At the ML-r2SCAN shifted to the HSE06 gap level, tetragonal silver mercury fluoride (AgHgF₄) [I4/mcm, no. 140] shows a refractive index n_c at 589 nm of 2.0.